Estimates, from a fitted model

# ML-estimated high-frequency permittivity; ML-estimated bulk modulus [GPa]; ML-estimated thermal conductivity [W/(m K)]
CsNiI2Br = 3.96, 16, 0.58
CuF = 3.43, 62, 2.26
Rb2CdBr4 = 2.84, 14, 0.68
Cs3Y2InI12 = 3.59, 11, 0.383
Rb3Sr6In5As2P8 = 7.6, 39, 1.26
Y3MgHg2SbTe6 = 10.8, 38, 0.57
ErLuO3 = 3.76, 160, 3.53
C1.97N0.03 = 5.7, 310, 746
OClN = 3.02, 7.7, 2.24
Ta2Si3Cl22 = 3.09, 9, 0.92
TbTmO3 = 3.89, 160, 2.48
Li7Zn2Cl11 = 2.79, 28, 1.17
Na3SbI3Cl11 = 3.31, 11, 0.58
Dy0.73Ca0.27MnO3 = 5.5, 180, 2.73
CrGeAsS = 14.1, 70, 3.64
TbMn0.76Ga0.24O3 = 4.95, 180, 2.49